Machine-learning estimates, not calculations

Q: What does estimated r2SCAN give for Fe diffusing interstitially in θ-aluminium oxide (q = +2)?
A: The migration barrier is 0.53 eV.

Q: What does surrogate HSE06 give for Cd diffusing interstitially in diamond-cubic carbon (q = 0)?
A: The migration barrier is 3.7 eV.